Values estimated by a neural network for real and hypothetical materials (not calculations):

Calculations on monolayer PtTe2 on TiSe2 with ML-r²SCAN+rVV10 with HSE06 band edges (remark: this method failed a lab check) yield an n-type Schottky barrier height of 0.98 eV. With ML-r²SCAN+rVV10 with HSE06 band edges, we obtain for 1L HfSe<sub>2</sub> contacted by Y(0001) (remark: this method failed a lab check) an n-type Schottky barrier height of 0.17 eV. Calculations on 1L SnS<sub>2</sub> contacted by VN(100) with ML-r²SCAN+rVV10 with HSE06 band edges (remark: this method failed a lab check) yield an n-type Schottky barrier height of 0.14 eV. Calculations on 1L MoSSe (S side down) contacted by Td-MoTe<sub>2</sub> with ML-r²SCAN+rVV10 with HSE06 band edges (remark: this method failed a lab check) yield an n-type Schottky barrier height of 0.42 eV. With ML-r²SCAN+rVV10 with HSE06 band edges, we obtain for 1L BiOI contacted by graphite (remark: this method failed a lab check) an n-type Schottky barrier height of -0.15 eV. Calculations on 1L BiOBr contacted by In(101) with ML-r²SCAN+rVV10 with HSE06 band edges (remark: this method failed a lab check) yield an n-type Schottky barrier height of -0.40 eV. With ML-r²SCAN+rVV10 with HSE06 band edges, we obtain for 1L HfS<sub>2</sub> contacted by Cd(10-10) (remark: this method failed a lab check) an n-type Schottky barrier height of 0.25 eV. Calculations on 1L phosphorene contacted by Tl(0001) with ML-r²SCAN+rVV10 with HSE06 band edges (remark: this method failed a lab check) yield an n-type Schottky barrier height of 0.29 eV. Calculations on 1L WSe<sub>2</sub> contacted by In(101) with ML-r²SCAN+rVV10 with HSE06 band edges (remark: this method failed a lab check) yield an n-type Schottky barrier height of 0.52 eV. With ML-r²SCAN+rVV10 with HSE06 band edges, we obtain for 1L PtSe<sub>2</sub> contacted by CoSi<sub>2</sub>(110) (remark: this method failed a lab check) an n-type Schottky barrier height of 0.95 eV. With ML-r²SCAN+rVV10 with HSE06 band edges, we obtain for 1L SnSe contacted by Fe(110) (remark: this method failed a lab check) an n-type Schottky barrier height of 0.76 eV. Calculations on 1L GeSe contacted by CoSi<sub>2</sub>(111) with ML-r²SCAN+rVV10 with HSE06 band edges (remark: this method failed a lab check) yield an n-type Schottky barrier height of 1.16 eV. With ML-r²SCAN+rVV10 with HSE06 band edges, we obtain for 1L α-In<sub>2</sub>Se<sub>3</sub> (octahedral In down) contacted by Ni(100) (remark: this method failed a lab check) an n-type Schottky barrier height of 0.02 eV. With ML-r²SCAN+rVV10 with HSE06 band edges, we obtain for 1L PtTe<sub>2</sub> contacted by Cr(110) (remark: this method failed a lab check) an n-type Schottky barrier height of 1.03 eV. Calculations on monolayer h-BN on Nb2CS2 with ML-r²SCAN+rVV10 with HSE06 band edges (remark: this method failed a lab check) yield an n-type Schottky barrier height of 3.98 eV. With ML-r²SCAN+rVV10 with HSE06 band edges, we obtain for 1L WSSe (S side down) contacted by TiC(100) (remark: this method failed a lab check) an n-type Schottky barrier height of 0.58 eV. With ML-r²SCAN+rVV10 with HSE06 band edges, we obtain for monolayer GeS on Zr(0001) (remark: this method failed a lab check) an n-type Schottky barrier height of 1.31 eV. With ML-r²SCAN+rVV10 with HSE06 band edges, we obtain for 1L BiOBr contacted by Pt(110) (remark: this method failed a lab check) an n-type Schottky barrier height of -0.24 eV. With ML-r²SCAN+rVV10 with HSE06 band edges, we obtain for 1L ZrNCl contacted by VSe<sub>2</sub> (remark: this method failed a lab check) an n-type Schottky barrier height of 0.60 eV. Calculations on 1L WSSe (S side down) contacted by graphite with ML-r²SCAN+rVV10 with HSE06 band edges (remark: this method failed a lab check) yield an n-type Schottky barrier height of 0.49 eV. Calculations on 1L MoSi<sub>2</sub>N<sub>4</sub> contacted by ZrN(100) with ML-r²SCAN+rVV10 with HSE06 band edges (remark: this method failed a lab check) yield an n-type Schottky barrier height of -0.14 eV. With ML-r²SCAN+rVV10 with HSE06 band edges, we obtain for 1L PtTe<sub>2</sub> contacted by Cu<sub>3</sub>Au(111) (remark: this method failed a lab check) an n-type Schottky barrier height of 0.79 eV. With ML-r²SCAN+rVV10 with HSE06 band edges, we obtain for 1L GeS contacted by Pd(100) (remark: this method failed a lab check) an n-type Schottky barrier height of 0.99 eV. With ML-r²SCAN+rVV10 with HSE06 band edges, we obtain for 1L Bi<sub>2</sub>Te<sub>3</sub> contacted by Ir(111) (remark: this method failed a lab check) an n-type Schottky barrier height of -0.59 eV.